ML estimates for materials that may not exist (not calculations):

Formula & Space group & Method & Result \\
\hline
H$_{10}$C$_{8}$NO$_{4}$ & P$\bar{1}$ & ML-DFT-r2SCAN & mean linear thermal expansion at 300 K 20 ppm/K \\
Ni$_{4}$Tc & I4/m & ML-r²SCAN, quasi-harmonic to first order & mean linear thermal expansion at 300 K by r2SCAN 10 10⁻⁶/K \\